Approximate values from a learned model for possibly hypothetical materials (not simulated directly).

| formula | functional | remark | electron barrier [eV] |
|---|---|---|---|
| I4/mmm TiGa3(001) on Fm-3m CaSe(100) | ML-r2SCAN+rVV10 with HSE06 band edges | this method failed a lab check | 0.82 |
| δ-Ni₂Si(101)/cubic InAs(110) contact | ML-r2SCAN+rVV10 with HSE06 band edges | this method failed a lab check | -0.43 |
| tetragonal CoPt(001)/monoclinic HfO₂(111̄) contact | ML-r2SCAN+rVV10 with HSE06 band edges | this method failed a lab check | 1.84 |
| Cmcm ZrSi2(010) on Cm B4C(010) | ML-r2SCAN+rVV10 with HSE06 band edges | this method failed a lab check | 2.10 |
| L21 Co₂FeAl(100)/monoclinic CuNbO₃(110) contact | ML-r2SCAN+rVV10 with HSE06 band edges | this method failed a lab check | 0.60 |
| Pnma Co2Si(100) on Fm-3m CaO(100) | ML-r2SCAN+rVV10 with HSE06 band edges | this method failed a lab check | 2.03 |
| Fm-3m LaSe(100) on Fd-3m Al2Ti2O7(100) | ML-r2SCAN+rVV10 with HSE06 band edges | this method failed a lab check | 0.45 |
| P-6m2 NbN(10-10) on P42/mnm ZnF2(110) | ML-r2SCAN+rVV10 with HSE06 band edges | this method failed a lab check | 2.09 |
| fcc Au(100)/scheelite CaWO₄(001) contact, coincidence cell 2 | ML-r2SCAN+rVV10 with HSE06 band edges | this method failed a lab check | 1.56 |
| hexagonal Ni₃N(101̄1)/cuprite Cu₂O(110) contact | ML-r2SCAN+rVV10 with HSE06 band edges | this method failed a lab check | 0.94 |
| cubic ZrC(100)/tetragonal BaHI(001) contact | ML-r2SCAN+rVV10 with HSE06 band edges | this method failed a lab check | 1.25 |
| P6/mmm LaCu2(0001) on Fm-3m Cs2ZrCl6(111) | ML-r2SCAN+rVV10 with HSE06 band edges | this method failed a lab check | 0.48 |
| L12 CuAu₃(110)/cubic SiGe(110) contact | ML-r2SCAN+rVV10 with HSE06 band edges | this method failed a lab check | 0.85 |
| orthorhombic NiGe(101)/α-BiTaO₄(010) contact | ML-r2SCAN+rVV10 with HSE06 band edges | this method failed a lab check | 1.82 |
| monoclinic TaSe₃(101̄)/orthorhombic AlGaN₂(010) [wurtzite (10-10)] contact | ML-r2SCAN+rVV10 with HSE06 band edges | this method failed a lab check | 2.57 |
| AuCu3-type TmIn₃(110)/cubic AlAs(110) contact | ML-r2SCAN+rVV10 with HSE06 band edges | this method failed a lab check; 4f levels left out | 0.85 |